## KBaAg2Te4 (potassium barium silver telluride) in I4mm, no. 107
ML-HSE06 results
estimated electronic band gap E_g with SOC included: 0.00 eV

## Sn5Si2Au in I4/mcm, no. 140
ML-r²SCAN results
product of resistivity and electron mean free path along the most favourable axis: 15.0 ×10⁻¹⁶ Ω m²

## Mg2ZnP2 (magnesium zinc phosphide) in P3m1, no. 156, at a temperature of 300 K
ML-r²SCAN results
heat-carrier mean free path (median): 10.7 nm

## Tl2VSe5 (thallium vanadium selenide) in C2, no. 5
ML-r2SCAN+rVV10 results
electron effective mass along the c axis: 1.11 m0

## LaGe2Zn3 in Pmmn, no. 59
ML-r²SCAN results
θ_Debye: 295 K

## Al0.75Ga0.25N/Cd0.125Zn0.875O on In0.25Ga0.75N(0001)
ML-HSE06 + SOC results
estimated band gap of the second layer: 2.20 eV

## KFe6O8 in Pnnm, no. 58
ML-r²SCAN results
density: 4.79 g/cm3

## Cd3MnSe4 (cadmium manganese selenide) in P2/c, no. 13, at a temperature of 300 K
ML-r²SCAN results
100 × τ_4ph⁻¹/τ_total⁻¹ for heat-carrying modes: 17.3

## Hf3C2As in P6_3/mmc, no. 194
ML-r²SCAN results
DOS at the Fermi level: 0.307 per eV per atom

## Sr-Pd-Ga compound SrPdGa3 in Cmcm, no. 63
ML-r²SCAN results
width of the largest phonon bandgap: 1 cm-1

## Sc3Pt2Mg in P4/mmm
ML-r²SCAN results
SOC-corrected cohesive energy: 4.93 eV per atom

## Sm2Bi2Ce3O12 (samarium bismuth cerium oxide) in P-4m2, no. 115
ML-r²SCAN results
effective mass of electrons in the (001) plane: 28.0 m0

## LuTaO4(010)/SrS2(112)
ML-r2SCAN+rVV10 results
d_min (film–substrate): 2.51 Å

## ZnBaPdF6 (zinc barium palladium fluoride) in P-31c, no. 163
ML-r2SCAN+U shifted to the HSE06 gap results
long-wavelength Δn: 0.0147

## Rb3KAu6S5 (rubidium potassium gold sulfide) in P31m, no. 157
ML-r²SCAN results
E_g (r2SCAN, no SOC): 2.39 eV

## Bi2Al3Lu6SbS18 in P1, no. 1
ML-r2SCAN+rVV10 shifted to the HSE06 gap results
absorption threshold for vertical transitions at α = 10 μm⁻¹: 3.06 eV

## BaCe3In2 in C2/m
ML-r²SCAN results
reflectivity for light of wavelength 450 nm: 52.2 %

## Ni-Cu-Co compound NiCu5Co in Cm, no. 8
ML-r²SCAN results
DOS at the Fermi level: 0.455 per eV per atom

## melt-quenched amorphous K0.4B0.37Si0.23O1.215
ML-r2SCAN+rVV10 results
remark: a learned potential made the glass
average cation CN: 4.74

## Mn-Co-Ga compound MnCoGa in I4mm, no. 107
ML-r²SCAN results
maximum Drude plasma frequency: 6.20 eV

## Cr2HfO8 in Pmn21
ML-r2SCAN shifted to the HSE06 gap results
n at 589 nm: 2.14

## Co2Fe13Y2Sr4O30 in P2_1/c, no. 14
ML-r2SCAN+U results
vibrational contribution to the free energy at 100 K: 62.4 meV per atom

## Hg2C3Br in Pbcn, no. 60
ML-r²SCAN results
θ_Debye: 206 K

## ZnMnSn2O6 (zinc manganese tin oxide) in R3, no. 146
ML-r2SCAN+U results
energy of the next same-spin conduction band above the lowest conduction band: 2.65 eV

## K-Na-Cu-Sn compound K3NaCu2Sn2 in Pm, no. 6
ML-r²SCAN results
cohesive energy (E_coh): 2.33 eV per atom

## Ga8Cd4Te9Se3S4 in P1, no. 1
ML-r2SCAN+rVV10 results
spin-orbit-corrected formation energy per atom: -0.57 eV per atom

## BiPO4(10-10)/GaP(110)
ML-r2SCAN+rVV10 results
interface dipole barrier: 0.21 eV

## Ba-Sn-Ni-Ga compound BaSn2NiGa in P4/mmm, no. 123
ML-r²SCAN results
B/G: 1.81

## Hf4Zr3In2BC2 in P-3m1
ML-r²SCAN results
volume per atom: 18.2 Å³/atom

## Mg2Cu3P2 (magnesium copper phosphide) in C2/m, no. 12
ML-r²SCAN results
minimum plasma energy ħω_p: 2.96 eV

## melt-quenched amorphous Al0.62Mg0.17P0.12Zr0.09O1.58
ML-r2SCAN+rVV10 results
remark: a learned potential made the glass
mean bond length ⟨d⟩: 1.853 Å

## YBiAlTe3 (yttrium bismuth aluminum telluride) in P-3m1, no. 164
ML-r²SCAN results
pressure derivative of the band gap: -122 meV/GPa